Properties predicted by machine learning for materials that may not exist (not simulated directly):

Task: estimate the ML-DFT-r2SCAN result for ThMo2S4 (C2/c).
Answer: hole effective mass mp* 1.53 mₑ

Q: What does ML-r²SCAN+rVV10 with HSE06 band edges give for the yttrium(10-10)/palladium disulfide monolayer junction (remark: this method failed a lab check)?
A: The electron injection barrier is 1.24 eV.